ML estimates (not calculations).

ML-r²SCAN+rVV10 run on Hf(0001)/single-layer PdSe2 contact finished: unrelaxed work of adhesion = 5.5 J m-2
ML-r²SCAN+rVV10 run on AuAl2(111)/single-layer WSi2N4 contact finished: unrelaxed work of adhesion = 0.3 J m-2
ML-r²SCAN+rVV10 run on Bi(01-12)/single-layer ZrS2 contact finished: unrelaxed work of adhesion = 0.4 J m-2
ML-r²SCAN+rVV10 run on monolayer PbI2 on ZrSiTe finished: unrelaxed work of adhesion = 0.2 J m-2
ML-r²SCAN+rVV10 run on NiSi2(110)/single-layer SnS contact finished: unrelaxed work of adhesion = 0.6 J m-2
ML-r²SCAN+rVV10 run on W(110)/single-layer Bi2Se3 contact finished: unrelaxed work of adhesion = 4.9 J m-2
ML-r²SCAN+rVV10 run on ZrN(100)/single-layer PdS2 contact finished: unrelaxed work of adhesion = 2.8 J m-2
ML-r²SCAN+rVV10 run on monolayer SnSe2 on HfN(100) finished: unrelaxed work of adhesion = 3.0 J m-2